Predictions of a model fitted to DFT for known or invented materials (not calculations):

[ML-DFT (r2SCAN)] Li3Nb2Zn10Ag9 (Pmm2, #25): interband part of Im ε(ω) at a photon energy of 0.75 eV = 64
[ML-DFT (r2SCAN)] La3HfP4 (Cmmm, #65): interband part of Im ε(ω) at a photon energy of 0.75 eV = 0.84
[ML-DFT (r2SCAN)] Sr6Ca2Sm2Al8Ag6Sn3 (C2/c, #15): interband part of Im ε(ω) at a photon energy of 0.75 eV = 34.9
[ML-DFT (r2SCAN)] Sr2AgIn (P4/mmm): interband part of Im ε(ω) at a photon energy of 0.75 eV = 37.8
[ML-DFT (r2SCAN)] La2Pt3Ge (P63/mmc): interband part of Im ε(ω) at a photon energy of 0.75 eV = 42.9
[ML-DFT (r2SCAN)] Pu3CrFe3Ir4Pd15 (P4/nmm, #129): interband part of Im ε(ω) at a photon energy of 0.75 eV = 59
[ML-DFT (r2SCAN)] Ti3Fe2N2 (I4/mmm): interband part of Im ε(ω) at a photon energy of 0.75 eV = 30.8
[ML-DFT (r2SCAN)] AlNiZn2 (I4/mmm, #139): interband part of Im ε(ω) at a photon energy of 0.75 eV = 13.0
[ML-DFT (r2SCAN)] BaLa5Y3Co15 (I4mm, #107): interband part of Im ε(ω) at a photon energy of 0.75 eV = 40.1
[ML-DFT (r2SCAN)] Ca8MgZn2 (C2/m, #12): interband part of Im ε(ω) at a photon energy of 0.75 eV = 46.2
[ML-r2SCAN+rVV10] Sc3Bi2 (P4/m): interband part of Im ε(ω) at a photon energy of 0.75 eV = 21.7
[ML-DFT (r2SCAN)] Mg6CuGa2 (P-62m): interband part of Im ε(ω) at a photon energy of 0.75 eV = 66
[ML-DFT (r2SCAN)] Y4Cu3Ag (Pmm2, #25): interband part of Im ε(ω) at a photon energy of 0.75 eV = 57
[ML-DFT (r2SCAN)] CaScZn4 (Pmmm, #47): interband part of Im ε(ω) at a photon energy of 0.75 eV = 39.7
[ML-DFT (r2SCAN)] Ca4Cu3Ge (Pmm2, #25): interband part of Im ε(ω) at a photon energy of 0.75 eV = 36.4
[ML-DFT (r2SCAN)] SrIrAsAu2 (P-62m, #189): interband part of Im ε(ω) at a photon energy of 0.75 eV = 26.8
[ML-DFT (r2SCAN)] Cu4SnSb (F-43m, #216): interband part of Im ε(ω) at a photon energy of 0.75 eV = 38.9
[ML-DFT (r2SCAN)] La2Mg3Au2Al (Cm, #8): interband part of Im ε(ω) at a photon energy of 0.75 eV = 43.3
[ML-DFT (r2SCAN)] PPd8Zn4 (I4/mmm): interband part of Im ε(ω) at a photon energy of 0.75 eV = 51.0
[ML-DFT (r2SCAN)] La4PdIn12 (Im-3m): interband part of Im ε(ω) at a photon energy of 0.75 eV = 70
[ML-DFT (r2SCAN)] CrNi3Os3Pd3 (Pm-3n, #223): interband part of Im ε(ω) at a photon energy of 0.75 eV = 104
[ML-r2SCAN+rVV10] Th2Zn2Te (R-3m, #166): interband part of Im ε(ω) at a photon energy of 0.75 eV = 35.5
[ML-DFT (r2SCAN)] Li2PdSb (F-43m, #216): interband part of Im ε(ω) at a photon energy of 0.75 eV = 7.5
[ML-DFT (r2SCAN)] Fe2CoOs (Cmcm, #63): interband part of Im ε(ω) at a photon energy of 0.75 eV = 62
[ML-DFT (r2SCAN)] TaMn3Co4 (I4/mmm, #139): interband part of Im ε(ω) at a photon energy of 0.75 eV = 34.4
[ML-DFT (r2SCAN)] Al3Ga6Co4SnIr2 (Cmmm, #65): interband part of Im ε(ω) at a photon energy of 0.75 eV = 28.9
[ML-DFT (r2SCAN)] ZrMgNi2Ge2 (P-3m1, #164): interband part of Im ε(ω) at a photon energy of 0.75 eV = 21.7
[ML-DFT (r2SCAN)] ordered BaIn0.8Ga0.2 (C2/c, #15): interband part of Im ε(ω) at a photon energy of 0.75 eV = 33.7
[ML-DFT (r2SCAN)] LuNiZn2 (Cmcm): interband part of Im ε(ω) at a photon energy of 0.75 eV = 48.3
[ML-DFT (r2SCAN)] LaMg4Bi2 (P42/mnm): interband part of Im ε(ω) at a photon energy of 0.75 eV = 34.7
[ML-DFT (r2SCAN)] HfOAgZn (P312, #149): interband part of Im ε(ω) at a photon energy of 0.75 eV = 28.2
[ML-DFT (r2SCAN)] CsCu2F4 (I41/a): interband part of Im ε(ω) at a photon energy of 0.75 eV = 0.306